Estimated by a model fitted to DFT

L12 Ni3Si(100)/cubic MgAg(110) by surrogate r2SCAN+rVV10 -> work of separation 3.23 J/m²
tetragonal Nb3Si2(100)/rhombohedral RbDyO2(0001) by surrogate r2SCAN+rVV10 (remark: this method failed a lab check: work of separation) -> work of separation 0.44 J/m²
Cu3Au-type HfIr3(110)/hexagonal PrBr3(10-11) by surrogate r2SCAN+rVV10 (remark: this method failed a lab check: work of separation) -> work of separation 1.16 J/m²
α-Zn2SiO4(21-31)/cubic AlSb(111)B by surrogate r2SCAN+rVV10 -> work of separation 1.47 J/m²
hexagonal Tm(0001)/orthorhombic Sr3As4(010) by surrogate r2SCAN+rVV10 (remark: this method failed a lab check: work of separation) -> work of separation 1.94 J/m²
I4/mcm SrS2(100) on P63mc AlN(10-10) by surrogate r2SCAN+rVV10 -> work of separation 0.91 J/m²
Pt3Sn(111) in contact with FeSi-type CoSi(001) by surrogate r2SCAN+rVV10 (remark: this method has passed no lab check, and failed one on pairs that react) -> work of separation 3.29 J/m²
cubic BaTe(100)/tetragonal AgYTe2(100) by surrogate r2SCAN+rVV10 -> work of separation 0.25 J/m²